Estimates from a network trained on simulations for real and hypothetical materials:

In0.5Ga0.5P–GaAs0.875Sb0.125 heterointerface, pseudomorphic on Si(001)
functional: ML-HSE06 + SOC
remark: this method failed a lab check
hole barrier from the first layer into the second: -0.7 eV

Pnma P2O5(100) on Fm-3m ThO2(110)
functional: ML-r²SCAN+rVV10
remark: this method failed a lab check
work of separation: 0.3 J/m²

BiSc3Te6 (space group R3m), (11-20) surface
functional: ML-r²SCAN+rVV10
ionization potential: 5.1 eV

Ag2PdF4 (space group P21/c), (001) surface, from the bulk band edges
functional: ML-r²SCAN
ionization potential: 6.3 eV

tantalum dioxychloride (space group Cmcm)
functional: ML-HSE
formation energy: -2.5 eV per atom

RuIn24As7Te24 (space group Cm)
functional: ML-r²SCAN+rVV10
shear modulus: 16 GPa

In0.0625Al0.1875Ga0.75Sb–GaAs0.4375Sb0.5625 heterointerface, pseudomorphic on GaSb(001)
functional: ML-HSE06 + SOC
remark: this method failed a lab check
hole barrier from the first layer into the second: 0.0 eV

1L-SnSe in contact with CoSi2 (110)
functional: ML-r²SCAN+rVV10 with HSE06 band edges
remark: this method failed a lab check
electron barrier: 0.9 eV

CdAg2CSeS3 (space group Cm), neutral vacancy on the silver sublattice, Ag-rich
functional: ML-r²SCAN
formation energy: 0.4 eV

AlTi19Ge2O41 (space group P2_1/c)
functional: ML-r²SCAN+U
hole mass: 13 m_e

Ni-Pt-Zn compound NiPt2Zn3 (space group P-3m1)
functional: ML-r²SCAN
plasma frequency: 6.1 eV

Pnnm FeP2(010) on F-43m ZnS(110)
functional: ML-r²SCAN+rVV10
remark: this method failed a lab check
work of separation: 0.6 J/m²

bilayer Pb5Se2I6
functional: ML-r²SCAN+rVV10
remark: this method failed a lab check
work of separation: 0.22 J/m²

Ti-Ru-Re compound TiRuRe2 (space group Fm-3m), (100) surface
functional: ML-r²SCAN
work function: 4.0 eV

copper actinium oxide (CuAc2O7) (space group P2_1)
functional: ML-r²SCAN+U and HSE06
static dielectric constant: 14

P63/mmc TlInS2(10-10) on Fd-3m Si(100)
functional: ML-r²SCAN+rVV10 with HSE06 band edges
valence offset (film less substrate): -0.2 eV